Machine-learning estimates for materials that may not exist (not first-principles results).

Within ML-r2SCAN+rVV10, Ca1 Mg2 Se3 (Cmcm, #63) is found to have a static dielectric constant of 14.0.
Ba2 Hf3 O8 (C2/m, #12) was studied in ML-r2SCAN0, where its static dielectric constant equals 13.8.
Pt31GeS32 (Imm2) was studied in ML-r2SCAN and r2SCAN+rVV10, where its static dielectric constant equals 14.7.
CsLiZn2H6 (C2/c) was studied in ML-r²SCAN, where its static dielectric constant equals 7.6.
Within ML-r²SCAN, Ge2As2S7 (Pba2) is found to have a static dielectric constant of 6.48.
Within ML-r²SCAN, Ca1 Nb4 O8 Sr2 Te1 (P2$_{1}$/m, #11) is found to have a static dielectric constant of 13.8.
Within ML-r2SCAN and r2SCAN+rVV10, Ca3 S2 Se1 (P-3m1, #164) is found to have a static dielectric constant of 10.5.
Cu6 S5 Sn1 Tl2 (P2$_{1}$, #4) was studied in ML-r2SCAN and r2SCAN+rVV10, where its static dielectric constant equals 22.5.
Within ML-r2SCAN and HSE06, GdHfTaO6 (Cm) is found to have a static dielectric constant of 21.0.
Mg3 Mo2 O11 Tc1 (C2/m, #12) was studied in ML-r2SCAN+U, where its static dielectric constant equals 9.9.
Within ML-r2SCAN and r2SCAN+rVV10, Gd2 Ge1 Se4 (R-3m, #166) is found to have a static dielectric constant of 42.4.
Ba6 Ge5 O15 Sr4 (P2$_{1}$/c, #14) was studied in ML-r²SCAN, where its static dielectric constant equals 17.7.
Within ML-r2SCAN+rVV10, K6 Np3 S18 Tb4 Y2 (P3m1, #156) is found to have a static dielectric constant of 11.6.
Within ML-r2SCAN+U, with HSE06's ε∞, F12 Hg1 K5 Mn1 Tl2 (P1, #1) is found to have a static dielectric constant of 9.6.
Ba6 Ca2 Mg2 O30 Os1 Sr4 Ta2 W3 (Immm, #71) was studied in ML-r2SCAN+U, where its static dielectric constant equals 31.1.
Li2 S4 Sr1 Ti1 (I-42m, #121) was studied in ML-r2SCANh, where its static dielectric constant equals 10.4.